Sn7SiO8(SO4)8 (space group P-1), sulfur vacancy diffusion, ion charge: 1, path: the easiest / ML-HSE06 on a learned potential's paths / activation barrier for hopping 2.47 eV
Pm-3m TmMg(110) on P63mc AlN(10-10) / ML-r2SCAN+rVV10 with HSE06 band edges (remark: this method failed a lab check; 4f levels left out) / electron injection barrier 2.40 eV
Bi3Ba on top of amorphous HfO2 / ML-DFT-r2SCAN (remark: a learned potential made the glass) / rigid work of separation 1.40 J m⁻²
P21/c Ba2Bi2O5(100) on Fd-3m C(100) / ML-r2SCAN+rVV10 (remark: this method failed a lab check) / work of separation (WoS) 1.68 J m⁻²